Predictions of a model fitted to DFT for known or invented materials

With ML-HSE, we obtain for CrO(SeO4) [R-3c] an estimated least direct gap of 1.92 eV.
With ML-HSE, we obtain for monoclinic Mg₂AlVO₆ [P2₁/c] an estimated least direct gap of 3.20 eV.